ML-DFT (r2SCAN) gives amorphous Ni85Hf15 oxynitride with 23% N (remark: a learned potential made the glass) a dielectric constant κ (static) of 15.6. an ML model of a dielectric-dependent hybrid with spin–orbit coupling gives AgTa0.5Nb0.5O3/PbGeO3 on SrTiO3(001) (remark: this method failed a lab check) a barrier height for holes going from AgTa0.5Nb0.5O3 to PbGeO3 of -0.06 eV. ML-DFT (r2SCAN) predicts that Li3AlO2 (P-3m1) has a predicted energy gap of 0.00 eV. ML-r²SCAN+rVV10 gives VO(AsO4) (P4/nmm) a conduction-band effective mass of 4.7 m_0. an ML model of a dielectric-dependent hybrid with spin–orbit coupling gives the interface of PbHfO3 with BiGaO3, coherently strained to (001)-oriented SrTiO3 (remark: this method failed a lab check) a barrier height for electrons going from PbHfO3 to BiGaO3 of 0.11 eV. ML-HSE06 on a learned potential's paths gives Se migration by the vacancy mechanism in MnSe (Pnma) (charge: -2, path: the easiest) a migration energy barrier of 1.02 eV. ML-DFT (r2SCAN) gives orthorhombic TiCr2BaO6 (Cmcm, orthorhombic) an εs of 11.5. ML-DD-r²SCANH with spin-orbit coupling gives trigonal Be3CdGeN4 (P3m1, trigonal) a predicted energy gap of 2.20 eV. ML-DFT (r2SCAN) gives hexagonal CoGa3Ta8GeC3 (P63/mmc, hexagonal) a bulk resistivity at room temperature of 60 μΩ·cm. an ML model of a dielectric-dependent hybrid with spin–orbit coupling predicts that the interface of SrZrxHf1−xO3 (x = 0.75) with SrSnO3, coherently strained to (001)-oriented SrTiO3 (remark: this method failed a lab check) has a barrier height for electrons going from SrZr0.75Hf0.25O3 to SrSnO3 of -1.65 eV. ML-HSE06 with spin–orbit coupling gives In0.75Al0.25As0.625Sb0.375/In0.625Ga0.375As on In0.125Al0.875Sb(001) (remark: this method failed a lab check) a barrier height for holes going from In0.75Al0.25As0.625Sb0.375 to In0.625Ga0.375As of -0.01 eV. ML-DFT (r2SCAN) predicts that nickel-phosphorus-nitrogen glass (62 at.% Ni, 25 at.% P and 13 at.% N) (remark: a learned potential made the glass) has a formation energy E_f of -0.22 eV atom⁻¹. ML-r²SCAN+rVV10 gives monoclinic antimony tetroxide (C2/m, monoclinic) a hole effective mass mh* of 1.65 m_0. ML-DFT (r2SCAN) gives Gd3Lu4ScH8O8 (P1) an εs of 14.8. ML-hybrid DFT (HSE06) gives monoclinic CuLi4TeO6 (P21/c, monoclinic) an optical dielectric constant of 3.43. ML-DFT (r2SCAN) predicts that the (0001) surface of Rb3W2Ge2Sc8 (P63mc) has a γ_surf of 0.12 J/m².